Estimates, from a fitted model

Here we consider Ce2Ni7Fe12, which has an ML-estimated electrical resistivity of 80 μΩ cm.